Neural-network predictions for possibly hypothetical materials (not calculations).

monoclinic Si₂PNO (C2/c) by ML-r²SCAN+rVV10 and r²SCAN => conduction-band Fröhlich electron–phonon coupling constant 0.74
rhombohedral Zr₃Sc₆Ga₃Fe₈Co₁₆ (R3m) by ML-r2SCAN => min(E_non-FM) − E_FM 20 meV per magnetic atom
monoclinic Cs₃RbSnO₄ (P2₁/c) by ML-r2SCAN => E_coh with spin-orbit coupling 3.52 eV atom⁻¹
rhombohedral ZrPd₄Mg₃ (R-3m) by ML-r2SCAN => average volume per atom 16.4 Å^3/atom
ScBeGaCu2NiO7 (Pc), at 300 K by ML-r²SCAN+U => median mean free path of heat carriers 60 nm
tetragonal Sc₃Si₂Al (P4/mmm) by ML-r2SCAN => electronic DOS g(E_F) 0.456 per eV per atom
trigonal RbTeIrO₆ (P312) by ML-r2SCAN => energy offset between the first and second valence bands 0.503 eV
tetragonal SrZn₂SnSb (I-4m2) by ML-r²SCAN+rVV10 => optical reflectivity R at 550 nm 53.1 %